Throughout this document, values are a machine-learned model's estimates of what the named functional would produce, not calculations or measurements. Some random noise has been added.

Estimated DFT-r2SCAN solute segregation energy (energy with the dopant at its preferred interface site less that with it in the semiconductor) for Pt on Ge (100) with the In-on-Ge substitution at the interface (remark: an idealized interface): -1.0 eV.
For an interface between EuSi$_2$ and Si (110) containing one Au atom in an interstitial position (remark: an idealized interface), the interface segregation energy (lowest-energy interface site minus semiconductor bulk site) at the estimated DFT-r2SCAN level of theory is about -3.39 eV.
Property: segregation energy (dopant energy at the best interface site minus that inside the semiconductor); system: Be at a site normally held by Ge at the plane of contact between V$_3$Si (A15) and Ge (100) (remark: an idealized interface); estimated DFT-r2SCAN value: -1.0 eV.
The estimated DFT-r2SCAN functional places the interfacial segregation energy for interstitial Sc located at the Si (110)/NiP boundary (remark: an idealized interface) at -2.5 eV.
The estimated DFT-r2SCAN number for the energy of segregation (dopant at the optimal interface site minus dopant in the semiconductor) of the LaZn (relaxed from COD 9008827)/Si (100) heterointerface hosting a single B interstitial (remark: an idealized interface) is about -3.2 eV.
